Estimates, from a fitted model

For each compound: ML-estimated band gap [eV]; ML-estimated thermal conductivity [W/(m K)]; ML-estimated modulus of elasticity [GPa]; ML-estimated formation enthalpy [eV/atom]; ML-estimated hardness [GPa]
SmBiAs2O8, 3.70 1.94 120 -2.03 5.1
RbEuAsN3, 1.66 4.59 80 -0.62 5.7
In0.53Ga0.37Al0.1P0.5As0.5, 1.52 4.91 90 -0.40 5.3
La1.39Y0.61Zr2O7 (Fd-3m), 4.97 1.53 220 -3.86 11.4
K2Cd0.42Ba5.58S7, 3.26 1.22 50 -2.08 1.62
Co0.4Cr0.6FeF6, 2.43 2.48 63 -2.55 3.95
Sr10Ca7ZnSi9, 1.14 1.26 58 -0.49 2.57
NdAlAs2, 1.06 2.91 100 -1.10 5.2